Machine-learning estimates for real and hypothetical materials (not first-principles results):

Sc12Al6Te (Im-3) by ML-r2SCAN -> interband ε2 (1 eV) 36.9
tetragonal LuRu₂P₂ (I4/mmm, #139) by ML-r2SCAN -> reflectance (633 nm) 46.1 %
rhombohedral Pd₃TaO₈ (R3̄m, #166) by ML-r2SCAN -> absorption of a small sphere in water (400 to 700 nm) 5.84 μm²/μm³
tetragonal BaPd₄SiP₂ (P4/mmm, #123) by ML-r2SCAN -> colour CIELAB (L*) 76.5